Properties predicted by machine learning for possibly hypothetical materials:

an ML model of the study of a defect (r²SCAN, against HSE06's band edges) gives a H_{i} center in Mg2Ge2AsP3 in C2 (remark: further charges may be stable) an E_form (mid-gap Fermi level, growth conditions favoring the defect) of 1.5 eV.